# Output of a DFT surrogate

compound & symmetry & functional & result \\
\hline
CuVO3 & R-3 & ML-HSE06 hybrid DFT & ε$_{inf}$ 13 \\
monoclinic RbSrCd$_{2}$P$_{7}$ & C2/m & ML-HSE06 hybrid DFT & ε$_{inf}$ 7.6 \\
Ra3Nb4O13 & C2/c & ML-HSE06 hybrid DFT & ε$_{inf}$ 3.3 \\
MnCO3 & C2/c & ML-HSE06 hybrid DFT & ε$_{inf}$ 3.0 \\
monoclinic Ge$_{8}$Se$_{7}$S & Cc & ML-HSE06 hybrid DFT & ε$_{inf}$ 12 \\
monoclinic Nb$_{2}$O$_{5}$ & P2$_{1}$/m & ML-r2SCAN meta-GGA & ε$_{inf}$ 4.9 \\
orthorhombic Ac$_{2}$LaAl$_{3}$O$_{9}$ & Pmna & ML-HSE06 hybrid DFT & ε$_{inf}$ 4.0 \\
Bi4Zr3O12 & Pnma & ML-r2SCAN meta-GGA & optical dielectric constant calculated with r2SCAN 5.7 \\
tetragonal WOBr$_{4}$ & I4 & ML-r2SCAN and r2SCAN+rVV10 & ε$_{inf}$ 6.1 \\
Bi24Sb2O41 & P222 & ML-r2SCAN meta-GGA & ε$_{inf}$ 5.7 \\
Hf2ZrN4 & Cmcm & ML-r2SCAN meta-GGA & optical dielectric constant calculated with r2SCAN 11 \\
trigonal Ba$_{2}$TiTa$_{2}$CrO$_{12}$ & P3 & ML-HSE06 hybrid DFT & ε$_{inf}$ 3.9 \\
rhombohedral Ba$_{2}$TbMnIn$_{3}$O$_{10}$ & R3 & ML-r2SCAN meta-GGA & ε$_{inf}$ 4.9 \\
Sc2S3 & Immm & ML-r2SCAN meta-GGA & optical dielectric constant calculated with r2SCAN 6.8 \\
monoclinic Sc(SO$_{4}$)(OH) & C2/c & ML-r2SCAN meta-GGA & optical dielectric constant calculated with r2SCAN 2.9 \\
tetragonal Bi$_{3}$SbS$_{6}$ & P$\bar{4}$m2 & ML-r2SCAN meta-GGA & optical dielectric constant calculated with r2SCAN 13 \\